Neither calculated nor measured, every value below is a machine-learned model's estimate of what the named method would find. Some random noise has been added.

The estimated HSE06 data give the neutral-pair binding energy for F at an interstitial site adjacent to a single Ru atom replacing Mo in bulk 2H-MoS2 as about 0.6 eV.
What does estimated HSE06 give for the binding energy (separated minus paired, all defects neutral) of a defect pair in InP with the S interstitial next to Cd substituting for In? about 0.61 eV.
The short answer is that the estimated HSE06 pair binding energy (neutral charge states, negative if unbound) for tetragonal SrTiO3 with one Ti atom in an interstitial position sitting right next to an interstitial Na atom is 0.2 eV.
Method: estimated HSE06; property: pair binding strength (energy by which the neutral pair lies below its separate neutral constituents); structure: the first-neighbour pair formed by a single Ta interstitial and Zr occupying one Zn site in wurtzite ZnO; value: about -0.4 eV.
For the association energy (energy released on pairing, with all species neutral) of substitutional In on the Mo site immediately neighbouring an extra Al atom between lattice sites in bulk 2H-MoS2, estimated HSE06 yields 2.1 eV.
Within estimated HSE06, the defect-defect binding energy for the Ni_Al substitutional defect in the first coordination shell of one H atom in place of a host N atom in wurtzite AlN (remark: all defects neutral) comes to 2.5 eV.
For substitutional Bi on the N site and Nb at an interstitial site on neighbouring sites in GaN (remark: all defects neutral), estimated HSE06 gives the defect-pair binding energy as about 1.1 eV.
For one Sc atom in an interstitial position next to an interstitial Zn atom in TiO2 (P42/mnm), the estimated HSE06 binding energy (neutral pair relative to its separate neutral parts, positive if bound) is about -0.5 eV.
The defect binding energy (pair and separate parts all uncharged, positive means bound) that estimated HSE06 assigns to the nearest-neighbour pair of C on the O sublattice and the Nb interstitial in bixbyite Sc2O3 is 5.69 eV.
For the Co interstitial and a single Nb atom replacing N side by side in orthorhombic Si2N2O, the estimated HSE06 binding energy (neutral pair relative to its separate neutral parts, positive if bound) is 0.7 eV.
Evaluating the neutral-state binding energy for the V_Ga defect and a single Co atom replacing Ga side by side in GaN with estimated HSE06 gives about 1.2 eV.
Note that the estimated HSE06 binding energy (neutral pair relative to its separate neutral parts, positive if bound) for a defect pair in SiC (P63mc) with interstitial Mo next to a single Zn interstitial is about 1.53 eV.
For P on the S sublattice adjacent to the Ba_W substitutional defect in WS2 (P63/mmc), the defect binding energy (pair and separate parts all uncharged, positive means bound) expected from estimated HSE06 is 0.5 eV.
The estimated HSE06 result for the binding energy (cost of moving the two defects far apart, all species neutral) of the first-neighbour pair formed by one H atom in an interstitial position and B at an interstitial site in quartz-type GeO2 is about 1.58 eV.
Question: For vanadium occupying one C site and Cd at a site normally held by C on neighbouring sites in C, what is the binding energy (drop in energy from two distant neutral defects to one neutral pair) in estimated HSE06? Answer: 5.3 eV.
Checked the estimated HSE06 complex binding energy (sum of the two neutral formation energies minus that of the neutral pair) for B at a site normally held by Ga with the F interstitial as its nearest neighbour in GaAs and got 0.21 eV.
This section concerns the nearest-neighbour pair of one B atom in an interstitial position and one Bi atom in place of a host O atom in SnO, whose neutral-pair binding energy in estimated HSE06 is 1.0 eV.
Q: What is the estimated HSE06 pairwise binding energy for Ni occupying one Ti site adjacent to one Li atom in an interstitial position in rutile TiO2 (remark: all defects neutral)? A: 3.0 eV.
